Neural-network predictions for possibly hypothetical materials (not calculations)

[ML-r2SCAN] tetragonal Ge2Ru4GaPb3 [P-4m2]: absorption cross section per unit volume of a small sphere in water from 400 to 700 nm = 12.8 μm²/μm³
[ML-r2SCAN+rVV10] MgGeBi2 [R-3m]: absorption cross section per unit volume of a small sphere in water from 400 to 700 nm = 9.4 μm²/μm³
[ML-r2SCAN] Sr6Ga3Cu2Ag4S3 [P31m]: absorption cross section per unit volume of a small sphere in water from 400 to 700 nm = 28.6 μm²/μm³
[ML-r2SCAN] NAu3In3 [R-3]: absorption cross section per unit volume of a small sphere in water from 400 to 700 nm = 14.0 μm²/μm³